Estimates for ideal, clean interfaces

estimated r2SCAN+rVV10 run on Pnma CaTiO3(100) on Cc Cu2SnS3(010) finished: ideal work of separation (W_sep) = 1.1 J/m²
estimated r2SCAN+rVV10 run on cubic HfW2(111) deposited on hexagonal ScB2(0001) finished: ideal work of separation (W_sep) = 8.3 J/m²
estimated r2SCAN+rVV10 run on trigonal GaPO4(10-12) deposited on tetragonal Sr4As2O(001) finished: ideal work of separation (W_sep) = 1.8 J/m²
estimated r2SCAN+rVV10 run on trigonal Cs2PtC2(10-10) deposited on cubic CuCl(110) finished: ideal work of separation (W_sep) = 0.5 J/m²
estimated r2SCAN+rVV10 run on cubic TaC(100) deposited on orthorhombic MoGe2(001) finished: ideal work of separation (W_sep) = 2.7 J/m²
estimated r2SCAN+rVV10 run on monoclinic Ir4Si5(001) deposited on tetragonal Sn(100) finished: ideal work of separation (W_sep) = 2 J/m²
estimated r2SCAN+rVV10 run on rhombohedral NaLuS2(0001) deposited on thortveitite-type Lu2Si2O7(110) finished: ideal work of separation (W_sep) = 0.6 J/m²
estimated r2SCAN+rVV10 run on P3112 V6C5(0001) on Fm-3m GeTe(100) (remark: this method failed a lab check: work of separation) finished: ideal work of separation (W_sep) = 1.9 J/m²
estimated r2SCAN+rVV10 run on cubic ZrO2(111) deposited on 6H SiC(0001)A finished: ideal work of separation (W_sep) = 3.3 J/m²
estimated r2SCAN+rVV10 run on trigonal Ta2C(01-11) deposited on hexagonal Tm(10-10) finished: ideal work of separation (W_sep) = 3.1 J/m²
estimated r2SCAN+rVV10 run on orthorhombic Nb3B4(101) deposited on face-centered cubic Ag(100) finished: ideal work of separation (W_sep) = 2.4 J/m²
estimated r2SCAN+rVV10 run on Pnma NiSi(011) on I41/amd Sn(110) finished: ideal work of separation (W_sep) = 1.8 J/m²
estimated r2SCAN+rVV10 run on P63/mcm Nb5N6(0001) on C2/m NbAs2(10-1) finished: ideal work of separation (W_sep) = 2.2 J/m²
estimated r2SCAN+rVV10 run on orthorhombic PtGe2(101) deposited on cubic CaSe(100) (remark: this method failed a lab check: work of separation) finished: ideal work of separation (W_sep) = 0.7 J/m²
estimated r2SCAN+rVV10 run on bct In(110) deposited on tetragonal Zr9S2(001) finished: ideal work of separation (W_sep) = 2.8 J/m²
estimated r2SCAN+rVV10 run on R-3m RbLuS2(0001) on F-43m ZnSe(111)B finished: ideal work of separation (W_sep) = 0.8 J/m²